Q: What does ML-r2SCAN give for Sc2Co5Zn5 [Pmmm]?
A: The degree of spin polarisation at the Fermi energy is -19 %.